According to ML-hybrid DFT (HSE06), the (110) facet of Ag2 I5 Sc1 (#63) (from the bulk band edges) has an ionisation energy of 6.28 eV.
According to ML-r2SCAN+rVV10 with HSE06 band edges, the tetragonal CuAl2(110)/tetragonal SrS2(001) contact, lattice match 3 (remark: this method failed a lab check) has a φBn of 1.61 eV.
At the ML-r2SCAN+rVV10 level, amorphous W0.76Y0.13B0.11O0.18N1.64 (remark: a learned potential made the glass) shows a ρ of 8.54 g/cc.
According to ML-r2SCAN+rVV10, Al1 Mg1 Sb1 Se1 (#29) has an effective mass of holes of 0.67 m_0.